Machine-learning estimates, not calculations

Within estimated r2SCAN, S migration by the interstitial mechanism in Al2O3 (C2/m) (θ-phase, charge +2) is found to have a migration barrier of 0.74 eV.